Approximate values from a learned model for known or invented materials

With ML-DFT-r2SCAN, we obtain for BaSbO3 (#194) an interband ε2 at 1.5 eV of 0.435.
With ML-DFT-r2SCAN, we obtain for Pt2Sr3 (#148) an interband ε2 at 1.5 eV of 13.9.
Calculations on HgFeSc2C (#123) with ML-DFT-r2SCAN yield an interband ε2 at 1.5 eV of 16.6.
Calculations on Sc2Si (#229) with ML-DFT-r2SCAN yield an interband ε2 at 1.5 eV of 18.9.